La2Ni7Ga3 [P2/m] was studied in ML-r²SCAN, where its bulk modulus B equals 130 GPa. Within ML-r²SCAN, LaNiGeSi [Cmcm] is found to have a bulk modulus B of 106 GPa. Within ML-r²SCAN, La2Na2Ga2N [I4/mmm, No. 139] is found to have a bulk modulus B of 44 GPa. Within ML-r²SCAN, Nb2Mo2C3 [C2/m, No. 12] is found to have a bulk modulus B of 260 GPa.